These notes report only estimates from a machine-learned model of what the named methods would give, not calculations or measurements. Some random noise has been added.

The predicted segregation energy (best interface site versus semiconductor bulk, negative values favour pile-up) for B at an interstitial site at the boundary between Si(001) and a film of Pd (remark: an idealized interface), using estimated r2SCAN, is about -2.3 eV.
The estimated r2SCAN+rVV10 relaxed separation work (lower of the values for leaving the impurity on the film or on the substrate) for a film of Sn(100) on rhombohedral trifluoride-type AlF3(01-12) with an amount of H equivalent to 1.10 ML at the interface (remark: this method failed a lab check: a work of adhesion's change between two substrates) is 0.3 J/m².
The estimated HSE06 binding energy for F occupying one P site paired with an interstitial Pd atom at nearest-neighbour distance in zinc-blende GaP (remark: all defects neutral) is 1.9 eV.
For the W(110)/AlF3(01-12) (rhombohedral trifluoride structure) boundary decorated with S at a dose of 5.6e14 cm^-2 (remark: not checked against measurements), estimated r2SCAN gives the relaxed separation work (lower of the values for leaving the impurity on the film or on the substrate) as about 0.0 J/m².
Going by estimated HSE06, the neutral binding energy (referenced to the two isolated neutral defects, positive if pairing is favoured) for the first-neighbour pair formed by Fe substituting for Si and the F_Si substitutional defect in silicon should be 2.0 eV.
In this work, the binding energy (drop in energy from two distant neutral defects to one neutral pair) for a defect pair in Si (Fd-3m) with an interstitial F atom next to the Pt-on-Si substitution at the estimated HSE06 level is about 0.8 eV.
Estimated HSE06 puts the interstitial binding energy (relative to the existing neutral cluster and a distant neutral interstitial, positive if bound) for an interstitial N atom held at the dopant-decorated vacancy SiV in germanium at 3.5 eV.
With the estimated HSE06 functional, the neutral complex binding energy for a single As atom replacing O adjacent to Pt at an interstitial site in monoclinic ZrO2 works out to about 3.5 eV.
The estimated HSE06 functional places the binding energy (neutral pair relative to its separate neutral parts, positive if bound) for an interstitial Fe atom with a single Co interstitial as its nearest neighbour in bulk 2H-WSe2 at 1.1 eV.
In estimated HSE06, the defect-pair binding energy associated with the nearest-neighbour configuration of the P_Si substitutional defect and one Ag atom in place of a host Si atom in SiGe (remark: all defects neutral) is 1.21 eV.
If estimated r2SCAN is used for the ZrGe (FeB type)/Ge(111) interface with a single Co interstitial (remark: an idealized interface), the resulting interface segregation energy (lowest-energy interface site minus semiconductor bulk site) is -1.6 eV.
The estimated HSE06 result for the cluster binding energy (isolated neutral vacancy and dopants minus the neutral cluster) of a monovacancy with one Be and one Zn substituted in its first shell in silicon is about 3.3 eV.
For an interface between Sb and Si(110) containing Ga at a site normally held by Si (remark: an idealized interface), the segregation energy (energy change on moving the dopant from inside the semiconductor to its most stable interface site) at the estimated r2SCAN level of theory is about -0.59 eV.
The estimated r2SCAN data give the interfacial segregation energy (energy at the preferred interface site, taking the semiconductor interior as zero) for Au at an interstitial site at the buried interface of Ta-covered Si(110) (remark: an idealized interface) as -3.12 eV.
